Rough figures, taken from calculations and perturbed at random

## HfO2 (Pca21), Sc at the Hf position adjacent to La at the Hf position
approximate DFT-HSE06 results
remark: the host may rearrange around La_Hf–Sc_Hf(+1); the host may rearrange around La_Hf–Sc_Hf(0)
trap level Et − Ev (+/0): 0.45 eV

## wurtzite ZnO (P63mc), Mg on Zn's site next to N on O's site
approximate DFT-HSE06 results
Eb for (Mg_{Zn}-N_{O})^{×} from Mg_{Zn}^{×} + N_{O}^{×} (isolated defects minus complex): -0.27 eV

## quartz (SiO2) (P3221), Si vacancy adjacent to S at the O position
approximate DFT-HSE06 results
remark: S_O–v_Si(-4) may not be converged; v_Si(-4) may not be converged
Eb for Fermi energy at the conduction band edge (isolated defects minus complex): 1.17 eV

## alpha-Al2O3 (R-3c), O vacancy adjacent to N at the O position
approximate DFT-HSE06 results
Eb for (N_{O}-V_{O})^{••} from N_{O}^{×} + V_{O}^{••} (isolated defects minus complex): 0.83 eV

## diamond-cubic Ge, O interstitial adjacent to substitutional Al
approximate DFT-HSE06 results
Eb for neutral pair from neutral constituents (isolated defects minus complex): 0.62 eV

## ordered Hf0.5Zr0.5O2 (Pc), Si at the Hf position adjacent to C at the O position, alloy with ordered site occupancy
approximate DFT-HSE06 results
trap level Et − Ev (4+/2+): 2.99 eV

## beta-Ga2O3 (C2/m), F on O's site next to Hf on Ga's site
approximate DFT-HSE06 results
Eb for neutral pair from neutral constituents (isolated defects minus complex): -0.1 eV

## wurtzite AlN, Hf at the Al position adjacent to Ge at the Al position
approximate DFT-HSE06 results
trap level Et − Ev (0/-): 4.17 eV

## 4H-SiC (P63mc), interstitial C next to interstitial H
approximate DFT-HSE06 results
trap level Et − Ev (+/0): 1.1 eV

## wurtzite GaN, Be at the Ga position adjacent to As at the N position
approximate DFT-HSE06 results
remark: As_N–Be_Ga can rearrange into a lower defect
trap depth Ec − Et (+/0): 2.67 eV